## ordered ZnSe0.5S0.5(001) in P-4m2, tetragonal
an ML model of the study of adsorption in HSE06+D4 (starting from r2SCAN's structures) results
adsorption energy of H by HSE06+D4: 1.51 eV

## ScIrZn2(012) in Pmmn, orthorhombic
ML-r2SCAN results
adsorption energy of OOH by r2SCAN: 1.99 eV

## LaPdPtZn(11-23) in R3m, rhombohedral
ML-RPBE results
adsorption energy of S by RPBE: -1.95 eV

## BaZnS2(010) in Pna2_1, orthorhombic
ML-RPBE results
adsorption energy of H by RPBE: 1.35 eV

## Mg2Be3Cd3Te8(11-24) in P6_3/mmc, hexagonal
an ML model of the study of adsorption in HSE06+D4 (starting from r2SCAN+rVV10's structures) results
adsorption energy of S by HSE06+D4: -0.15 eV

## Co2NbGa in P63/mmc, (10-10) surface
ML-RPBE results
adsorption energy of H by RPBE: -0.61 eV

## TaPtTe3(11-2) in P2_1/m, monoclinic
ML-RPBE results
adsorption energy of H by RPBE: 0.21 eV

## PdRu3Pt3(100) in Pnma, orthorhombic
ML-r2SCAN results
adsorption energy of F by r2SCAN: 0.31 eV